All results below come from a machine-learned surrogate that estimates what the named method would give; none is a calculation or measurement. Some random noise has been added.

Note that the ML-predicted r2SCAN relaxed work of separation for Ce(001) bonded to TaSi2(10-11) (C40 structure) with 13.5 C atoms per square nanometre in between (remark: not checked against measurements) is 2.1 J/m2.
For reference, the ML-predicted r2SCAN relaxed work of adhesion for Mo-ended rhombohedral MoB2-type MoB2(0001) coated with Bi(0001), with Zr at a dose of 7.2e14 cm^-2 at the boundary (remark: not checked against measurements) is about 2.5 J/m2.
The short answer is that the ML-predicted HSE06 interstitial detachment energy (cost of moving the added interstitial far from the cluster, all species neutral) for the dopant-decorated vacancy Si4V in germanium after capturing an interstitial S atom is 3.4 eV.
Turning to the Se_Si substitutional defect at the buried interface of Ni2Ge (Co2Si type)-covered Si(110) (remark: an idealized interface), the ML-predicted r2SCAN bulk-to-interface segregation energy amounts to about -1.84 eV.
In ML-predicted HSE06, the binding energy (cost of moving the two defects far apart, all species neutral) associated with the Ta_i defect directly beside vanadium substituting for Ge in SiGe is 2.3 eV.
